Predictions of a model fitted to DFT (not simulated directly).

| Crystal | Space group | Case | Theory | Result |
|---|---|---|---|---|
| Ti | #194 | dilute Hf solute | ML-r2SCAN meta-GGA | solution enthalpy referenced to the pure solute element 0.2 eV |
| Sr2ZrNbO6 | #123 | (212) slab | ML-r2SCAN meta-GGA | surface formation energy 1.3 J m-2 |
| P3Cu2O8 | #65 | - | ML-HSE06 hybrid DFT | ε_inf 2.9 |
| BiAlO3 | R3m | (02-21) surface | ML-r2SCAN meta-GGA | surface formation energy 1.1 J m-2 |